Machine-learning estimates for possibly hypothetical materials (not first-principles results):

1. Nb(110) on Nb2O5(110) (B-type pentoxide structure): ML-r2SCAN+rVV10 interfacial separation 1.16 Å
2. TiN(001) coating on Ni2Si(210) (Co2Si type): ML-r2SCAN+rVV10 interfacial separation 1.95 Å
3. Fe(110) coating on BaO(110) (rock salt type): ML-r2SCAN+rVV10 interfacial separation 2.00 Å
4. Pb(001) coating on NaF(001) (rock salt type): ML-r2SCAN+rVV10 interfacial separation 3.36 Å
5. AgMg(110) coating on KCl(110) (rock salt type): ML-r2SCAN+rVV10 interfacial separation 2.81 Å
6. Au(001) on SrMoO4(112) (scheelite structure): ML-r2SCAN+rVV10 interfacial separation 1.75 Å
7. Ir(111) coating on Sc2Si2O7(111) (thortveitite type): ML-r2SCAN+rVV10 interfacial separation 2.06 Å
8. Cr(110) coating on PdSi(111) (MnP type): ML-r2SCAN+rVV10 interfacial separation 1.85 Å
9. Al3Sc(111) on Si-ended W5Si3(110) (W5Si3 structure): ML-r2SCAN+rVV10 interfacial separation 1.82 Å
10. Au(111) coating on NaCl(001) (rock salt type): ML-r2SCAN+rVV10 interfacial separation 3.15 Å
11. Ag(111) coating on TaC(110) (rock salt type): ML-r2SCAN+rVV10 interfacial separation 2.27 Å
12. Pt(111) on NiSi2(110) (fluorite structure): ML-r2SCAN+rVV10 interfacial separation 1.89 Å
13. Pt(001) coating on RuSi(110) (caesium chloride type): ML-r2SCAN+rVV10 interfacial separation 1.93 Å
14. TiN(001) coating on MoB2(01−12) (rhombohedral MoB2 type): ML-r2SCAN+rVV10 interfacial separation 2.00 Å
15. Ni(111) coating on TiSi-ended Ti5Si3(0001) (Mn5Si3 type): ML-r2SCAN+rVV10 interfacial separation 1.71 Å
16. Re(0001) coating on B-ended AlB2(10−14) (aluminium diboride type): ML-r2SCAN+rVV10 interfacial separation 1.61 Å
17. Ag(111) coating on YSi(111) (CrB type): ML-r2SCAN+rVV10 interfacial separation 2.20 Å
18. Pb(111) coating on Li-ended LiAlO2(101) (γ-LiAlO2 type): ML-r2SCAN+rVV10 interfacial separation 2.21 Å
19. Os(0001) coating on NiGe(111) (MnP type): ML-r2SCAN+rVV10 interfacial separation 2.03 Å
20. Ca(001) coating on ZrC(110) (rock salt type): ML-r2SCAN+rVV10 interfacial separation 2.01 Å
21. V(110) coating on BaO-ended BaTiO3(001) (cubic perovskite type): ML-r2SCAN+rVV10 interfacial separation 2.31 Å
22. TiN(001) coating on MoSi-ended Mo3Si(001) (A15 type): ML-r2SCAN+rVV10 interfacial separation 2.05 Å
23. NiAl(110) coating on B-ended ScB2(11−21) (aluminium diboride type): ML-r2SCAN+rVV10 interfacial separation 1.47 Å
24. In(101) coating on MoO2(100) (tugarinovite type): ML-r2SCAN+rVV10 interfacial separation 2.05 Å